Compound	Space group	Functional	Shear modulus of elasticity [GPa]
trigonal RbZrSbSe4	P-31c, #163	ML-r²SCAN	13